These calculated values have been blurred a little, so none is exact

Formula; Space group; Case; Functional; Remark; Result
monoclinic HfO2; P21/c; vacancy on the Hf sublattice paired with W on the Hf sublattice at nearest-neighbour distance; approximate HSE06; "W_Hf–v_Hf(+2) can rearrange into a lower defect; the host may rearrange around W_Hf–v_Hf(+2); a lower state of W_Hf–v_Hf(+2) may be missing; the host may rearrange around W_Hf–v_Hf(+1); W_Hf–v_Hf can rearrange into a lower defect"; E_C − ε(+2/+1) 5.34 eV
GaN; P63mc; vacancy-mediated Hf_Ga (V_Ga partner), q = -2, wurtzite; approximate HSE06; -; migration barrier (within the (0 0 1) plane) 2.9 eV